Estimated by a model fitted to DFT

{"compound": "HZO", "space_group": "Pc, no. 7", "system": "Fe_Hf–Al_Hf, an ordered alloy", "method": "estimated HSE", "pairing energy (> 0 is attractive) for Al_Hf⁻¹ + Fe_Hf⁻² → (Al_Hf-Fe_Hf)⁻³ [eV]": -0.07}
{"compound": "cubic Y2O3", "space_group": "Ia-3", "system": "As on O's site next to interstitial H", "method": "ML-estimated HSE", "pairing energy (> 0 is attractive) for As_O⁻¹ + H_i⁺¹ → (As_O-H_i)⁰ [eV]": 1.3}
{"compound": "diamond-cubic Ge", "space_group": "Fd-3m", "system": "Co on Ge's site next to interstitial Li", "method": "ML-estimated HSE", "pairing energy (> 0 is attractive) for neutral defects [eV]": 0.87}
{"compound": "rhombohedral LAO", "space_group": "R-3c, no. 167", "system": "complex formed by the vanadium interstitial and a potassium substitutional on aluminum", "method": "estimated HSE", "pairing energy (> 0 is attractive) for K_Al⁻² + vanadium_i⁺³ → (K_Al-vanadium_i)⁺¹ [eV]": 1.67}
{"compound": "wurtzite gallium nitride", "space_group": "P6_3mc, no. 186", "system": "H_i–Cu_Ga", "method": "ML-HSE", "pairing energy (> 0 is attractive) for Cu_Ga⁻¹ + H_i⁺¹ → (Cu_Ga-H_i)⁰ [eV]": 1.49}
{"compound": "3C-silicon carbide", "system": "Fe_Si–Bi_C", "method": "ML-estimated HSE", "pairing energy (> 0 is attractive) for neutral defects [eV]": 0.83}
{"compound": "CaF2", "space_group": "Fm-3m", "system": "C on F's site next to Y on Ca's site", "method": "ML-predicted HSE", "pairing energy (> 0 is attractive) for C_F⁻² + Y_Ca⁺¹ → (C_F-Y_Ca)⁻¹ [eV]": 1.98}
{"compound": "wurtzite aluminum nitride", "system": "Se_N–Ni_Al", "method": "ML-HSE", "pairing energy (> 0 is attractive) for Fermi level at the conduction band minimum [eV]": 1.89}
{"compound": "theta-aluminum oxide", "system": "Mn_Al–F_O", "method": "ML-HSE", "pairing energy (> 0 is attractive) for F_O⁺¹ + Mn_Al⁻¹ → (F_O-Mn_Al)⁰ [eV]": 0.99}
{"compound": "tungstenite (tungsten disulfide)", "space_group": "P6_3/mmc, no. 194", "system": "Zr_W–Ag_W", "method": "ML-HSE", "pairing energy (> 0 is attractive) for Ag_W⁰ + Zr_W⁰ → (Ag_W-Zr_W)⁰ [eV]": 0.57}
{"compound": "m-hafnia", "system": "Re_Hf–In_Hf", "method": "estimated HSE", "pairing energy (> 0 is attractive) for In_Hf⁻¹ + Re_Hf⁻² → (In_Hf-Re_Hf)⁻³ [eV]": -0.35}
{"compound": "wurtzite BeO", "space_group": "P63mc", "system": "Se on O's site next to interstitial F", "method": "ML-estimated HSE", "pairing energy (> 0 is attractive) for Se_O⁺¹ + F_i⁰ → (Se_O-F_i)⁺¹ [eV]": 2.63}
{"compound": "alpha-quartz silica", "space_group": "P3_221, no. 154", "system": "Te_O–C_Si", "method": "ML-HSE", "pairing energy (> 0 is attractive) for C_Si⁺¹ + Te_O⁺¹ → (C_Si-Te_O)⁺² [eV]": 2.72}
{"compound": "β-gallium(III) oxide", "space_group": "C2/m, no. 12", "system": "Mo_Ga–Li_Ga", "method": "estimated HSE", "pairing energy (> 0 is attractive) for Li_Ga⁻² + Mo_Ga⁺² → (Li_Ga-Mo_Ga)⁰ [eV]": 1.9}
{"compound": "zircon-type hafnium silicate", "system": "Cl_i–La_Hf", "method": "surrogate HSE", "pairing energy (> 0 is attractive) for La_Hf⁻¹ + Cl_i⁻¹ → (La_Hf-Cl_i)⁻² [eV]": 0.25}
{"compound": "zinc-blende SiGe", "system": "Cu_i–Vac_Ge, an ordered alloy", "method": "ML-HSE", "pairing energy (> 0 is attractive) for Vac_Ge⁻¹ + Cu_i⁺¹ → (Vac_Ge-Cu_i)⁰ [eV]": 1.73}
{"compound": "IGZO", "space_group": "P2/m, no. 10", "system": "W_In–Ag_Zn, an ordered alloy", "method": "estimated HSE", "pairing energy (> 0 is attractive) for neutral defects [eV]": 2.43}
{"compound": "molybdenite (molybdenum disulphide)", "space_group": "P6_3/mmc, no. 194", "system": "Vac_Mo–Si_S", "method": "estimated HSE", "pairing energy (> 0 is attractive) for Si_S⁻¹ + Vac_Mo⁻¹ → (Si_S-Vac_Mo)⁻² [eV]": 2.09}
{"compound": "cubic boron arsenide", "space_group": "F-43m, no. 216", "system": "Ti_B–P_B", "method": "surrogate HSE", "pairing energy (> 0 is attractive) for P_B⁺¹ + Ti_B⁺¹ → (P_B-Ti_B)⁺² [eV]": 0.01}
{"compound": "monoclinic ZrO2", "space_group": "P21/c", "system": "B on Zr's site next to interstitial F", "method": "ML-HSE", "pairing energy (> 0 is attractive) for B_Zr⁰ + F_i⁰ → (B_Zr-F_i)⁰ [eV]": 1.73}
{"compound": "h-boron nitride", "system": "Ga_N–C_B", "method": "estimated HSE", "pairing energy (> 0 is attractive) for C_B⁰ + Ga_N⁻¹ → (C_B-Ga_N)⁻¹ [eV]": 3.36}
{"compound": "zinc-blende indium phosphide", "space_group": "F-43m, no. 216", "system": "complex formed by the vanadium interstitial and the carbon interstitial", "method": "estimated HSE", "pairing energy (> 0 is attractive) for C_i⁰ + vanadium_i⁺² → (C_i-vanadium_i)⁺² [eV]": 1.39}
{"compound": "diamond cubic Si", "space_group": "Fd-3m", "system": "In on Si's site next to interstitial N", "method": "ML-estimated HSE", "pairing energy (> 0 is attractive) for neutral defects [eV]": 1.45}
{"compound": "zirconium silicate", "space_group": "I4_1/amd, no. 141", "system": "Vac_O–Ti_Si", "method": "ML-estimated HSE", "pairing energy (> 0 is attractive) for Ti_Si⁰ + Vac_O⁺² → (Ti_Si-Vac_O)⁺² [eV]": 0.59}
{"compound": "CuAu-I ordered InGaAs2", "space_group": "P-4m2", "system": "Ca on In's site next to interstitial Na, an ordered alloy", "method": "estimated HSE", "pairing energy (> 0 is attractive) for neutral defects [eV]": 1.02}
{"compound": "hexagonal La2O3", "space_group": "P-3m1", "system": "B on La's site next to interstitial H", "method": "ML-predicted HSE", "pairing energy (> 0 is attractive) for B_La⁻² + H_i⁻¹ → (B_La-H_i)⁻³ [eV]": 0.6}
{"compound": "cubic diamond (carbon)", "system": "Zn_C–Be_C", "method": "surrogate HSE", "pairing energy (> 0 is attractive) for Be_C⁻¹ + Zn_C⁻¹ → (Be_C-Zn_C)⁻² [eV]": 2.5}
{"compound": "zinc-blende ZnSe", "system": "F_i–C_Se", "method": "surrogate HSE", "pairing energy (> 0 is attractive) for C_Se⁻² + F_i⁻¹ → (C_Se-F_i)⁻³ [eV]": -0.73}
{"compound": "zinc-blende ZnS", "system": "Cl_i–Mg_Zn", "method": "ML-HSE", "pairing energy (> 0 is attractive) for Mg_Zn⁰ + Cl_i⁰ → (Mg_Zn-Cl_i)⁰ [eV]": 0.33}
{"compound": "hexagonal germania", "system": "S_O–La_Ge", "method": "ML-HSE", "pairing energy (> 0 is attractive) for neutral defects [eV]": 1.48}
{"compound": "cubic scandia", "space_group": "Ia-3, no. 206", "system": "Re_Sc–Cl_O", "method": "ML-estimated HSE", "pairing energy (> 0 is attractive) for Cl_O⁰ + Re_Sc⁻² → (Cl_O-Re_Sc)⁻² [eV]": 1.59}
{"compound": "cubic aluminum arsenide", "system": "Re_Al–Na_Al", "method": "surrogate HSE", "pairing energy (> 0 is attractive) for Fermi level at the valence band maximum [eV]": 0.4}